Surrogate-model predictions

{"formula": "2H-AlN", "case": "C_Al-Fe_Al pair", "xc": "estimated HSE06", "pair binding energy at total charge -3 [eV]": 0.18}
{"formula": "cubic Y2O3", "sg": "Ia-3", "case": "missing Y atom beside Zn at an Y site", "xc": "ML-estimated HSE06", "energy gain upon Zn_Y(0) + v_Y(+1) → Zn_Y–v_Y(+1) [eV]": 1.43}